Machine-learning estimates, not calculations

I-42m NiSi3P4(100) on Pbca HfO2(010); ML-estimated r2SCAN+rVV10; work of separation 1.31 J/m^2
Co$_2$FeAl(100) [Fm-3m] on Ru(10-10) [P6$_3$/mmc]; ML-estimated r2SCAN+rVV10; work of separation 4.98 J/m^2